Machine-learning estimates, not calculations

Compound & Functional & Remark & Work of separation [J/m²] \\
\hline
P4/mcc NbTe4(100) on P21/c Ba3P14(010) & ML-estimated r2SCAN+rVV10 & this method failed a lab check: work of separation & 0.3 \\
P63/mmc Lu(0001) on P-3m1 Hf2N2S(01-11) & ML-estimated r2SCAN+rVV10 & this method failed a lab check: work of separation & 2.22 \\